Properties predicted by machine learning for known or invented materials:

Formula	Space group	Case	Method	Remark	Result
β-Al0.25Ga1.75O3/β-Ga2O3, pseudomorphic on β-AlIn0.25Ga0.75O3(−201)	-	-	an ML model of a dielectric-dependent hybrid + SOC	this method failed a lab check	conduction-band edge of the second layer above that of the first layer -0.2 eV
triclinic C8HCsBr4O2	P-1, no. 2	-	ML-r2SCAN+rVV10	-	estimated energy band gap 2.9 eV
amorphous Ge18As12Se70	-	-	ML-r2SCAN+D3	a learned potential made the glass	estimated band gap excluding tail states 1.8 eV
monoclinic Ag2Al2GeS6	Cc, no. 9	calculated at 300 K	ML-DFT (r2SCAN)	-	lattice thermal conductivity κl in the absence of isotopic disorder 0.8 W/mK